Estimated by a model fitted to DFT

Ru5Si3(100)/NbIr3(100) junction
functional: ML-r²SCAN+rVV10
work of separation per unit area: 5.5 J/m^2

TaNi2(001)/CdTe(111)A junction
functional: ML-r²SCAN+rVV10
remark: this method failed a lab check: work of separation
work of separation per unit area: 1.81 J/m^2

Zr(0001) on top of Sr-ended SrZrO3(010)
functional: ML-r²SCAN+rVV10
remark: this method failed a lab check: a work of adhesion's change between two substrates
interface separation energy: 1.66 J/m^2

Y4C5(110)/Nb2AlC(0001) junction
functional: ML-r²SCAN+rVV10
work of separation per unit area: 3.13 J/m^2

P42/mnm RuO2(110) on Pa-3 MgSe2(110)
functional: ML-r²SCAN+rVV10
remark: this method failed a lab check: work of separation
work of separation per unit area: 1.91 J/m^2

TiTe2(0001)/MgAu(100) junction
functional: ML-r²SCAN+rVV10
work of separation per unit area: 1.24 J/m^2

WSi2(001)/Ir(100) junction
functional: ML-r²SCAN+rVV10
work of separation per unit area: 5.47 J/m^2

Li3PO4(100)/Ag2SO4(001) junction
functional: ML-r²SCAN+rVV10
work of separation per unit area: 1.01 J/m^2

Fm-3m PbSe(100) on P42/mnm FeGa3(001)
functional: ML-r²SCAN+rVV10
work of separation per unit area: 0.95 J/m^2

OsAs2(010)/GaP(100) junction
functional: ML-r²SCAN+rVV10
work of separation per unit area: 1.63 J/m^2

R-3c Ni3C(11-23) on Cmcm ZrSi2(021)
functional: ML-r²SCAN+rVV10
work of separation per unit area: 4.06 J/m^2

HfMo2(110)/ScB12(100) junction
functional: ML-r²SCAN+rVV10
work of separation per unit area: 5.36 J/m^2

F-43m CdTe(111)B on P63/mmc BaAgP(0001)
functional: ML-r²SCAN+rVV10
work of separation per unit area: 1.06 J/m^2

FePt(100)/ZnSnF6(01-12) junction
functional: ML-r²SCAN+rVV10
remark: this method failed a lab check: work of separation
work of separation per unit area: 0.93 J/m^2

Y3Ge4(001)/Sc2C(01-11) junction
functional: ML-r²SCAN+rVV10
work of separation per unit area: 1.9 J/m^2

Fe(110) on top of Ti-ended TiB2(0001)
functional: ML-r²SCAN+rVV10
remark: this method has passed no lab check, and failed one on pairs that react
interface separation energy: 5.2 J/m^2